Surrogate-model predictions

Compound	Symmetry	System	Functional	Remark	Result
3C-SiC	F-43m	B_Si substitution next to substitutional Sn on the C sublattice	surrogate HSE06	shallow levels aren't counted	distance of the +1/0 level below the conduction band 1.21 eV
monoclinic ZrO2	-	W on the Zr sublattice paired with an extra Cu atom between lattice sites at nearest-neighbour distance	ML-predicted HSE06	-	binding energy (attraction positive) for W_Zr(+1) + Cu_i(+1) → W_Zr–Cu_i(+2) 0.22 eV